Compound	Space group	Theory	Predicted band gap [eV]
rhombohedral BiIn2VS6	R3	ML-HSE06	1.74